{"formula": "LaGa2Au3", "sg": "P4/mmm, no. 123", "xc": "ML-r2SCAN meta-GGA", "hyperbolic bandwidth [eV]": 0.000}
{"formula": "Zr5AlRu6", "sg": "Immm, no. 71", "xc": "ML-r2SCAN meta-GGA", "hyperbolic bandwidth [eV]": 0.000}